Estimated by a model fitted to DFT

monoclinic HfO2, Br substituting for O immediately neighbouring one B atom in place of a host Hf atom; ML-HSE06 (remark: shallow levels aren't counted); +2/0 level, VBM-referenced: 1.13 eV
crystalline InGaZnO4, with Ga and Zn ordered in rows, vacancy of In next to interstitial Mn; ML-estimated HSE06 (remark: shallow levels aren't counted); transition level for +1/0 relative to the VBM: 1.21 eV
α-quartz SiO2 [P3221], 1NN complex of B substituting for Si with a vacancy left by a missing Si atom; ML-predicted HSE06 (remark: shallow levels aren't counted); thermodynamic -1/-2 level above the valence band: 4.82 eV
diamond, substitutional O on the C site immediately neighbouring one Cl atom in place of a host C atom; surrogate HSE06 (remark: shallow levels aren't counted); ε(+2/+1) − E_V: 0.96 eV
A-La2O3, Si_La substitutional defect immediately neighbouring interstitial Li; surrogate HSE06 (remark: shallow levels aren't counted); transition level above valence band (+2/0): 4.52 eV
monoclinic ZrO2 [P21/c], Ba on Zr's site next to Be on Zr's site; estimated HSE06 (remark: shallow levels aren't counted); transition level above valence band (-2/-4): 2.57 eV
4H-SiC [P63mc], nearest-neighbour configuration of the Mn interstitial and interstitial H; surrogate HSE06 (remark: shallow levels aren't counted); ε(+1/0) above the valence band maximum: 1.69 eV
anatase TiO2, interstitial H next to a N_i interstitial; ML-estimated HSE06 (remark: shallow levels aren't counted); ε(+3/+2) above the valence band maximum: 1.99 eV
wurtzite AlN, Na occupying one Al site and the N vacancy on neighbouring sites; surrogate HSE06 (remark: shallow levels aren't counted); -1/-2 ionization level above the VBM: 5.36 eV
cubic GaAs, Be_Ga-Cl_As pair; ML-estimated HSE06 (remark: shallow levels aren't counted); +1/-1 ionization level above the VBM: 1.21 eV
silicon, Sb on Si's site next to interstitial Cu; estimated HSE06 (remark: shallow levels aren't counted); +2/+1 thermodynamic level (from VBM): 0.63 eV
wurtzite ZnO [P63mc], Na substituting for Zn paired with a Si_O substitution; estimated HSE06 (remark: shallow levels aren't counted); ε(+3/+1) − E_V: 1.13 eV
cubic In2O3, complex of tellurium substituting for oxygen and an extra, interstitial oxygen atom; ML-estimated HSE06 (remark: shallow levels aren't counted); transition level for 0/-2 relative to the VBM: 2.51 eV
Hf0.5Zr0.5O2 in hafnia's polar orthorhombic form, with Hf and Zr in alternate (001) planes, substitutional As on the Hf site paired with a vacancy on the O sublattice at nearest-neighbour distance; ML-estimated HSE06 (remark: shallow levels aren't counted); location of ε(+3/+1) above the valence band edge: 2.92 eV
diamond-cubic Ge [Fd-3m], first-neighbour pair formed by Ga substituting for Ge and Ag on the Ge sublattice; ML-estimated HSE06 (remark: shallow levels aren't counted); transition level above valence band (-1/-2): 0.49 eV
wurtzite GaN, Sn occupying one Ga site and an extra Be atom between lattice sites on neighbouring sites; ML-HSE06 (remark: shallow levels aren't counted); +3/+1 thermodynamic level (from VBM): 2.64 eV